Surrogate-model predictions

Q: What does ML-estimated r²SCAN give for V_C-mediated Mo_C diffusion in SiC (space group F-43m, No. 216) (3C, q=-2)?
A: The migration barrier is 4.29 eV.